| Formula | Functional | Remark | n-type Schottky barrier height [eV] |
|---|---|---|---|
| film of Zr₅Si₃ on 3C-SiC (001) | ML-r²SCAN with HSE06 band edges | this method failed a lab check | 0.42 |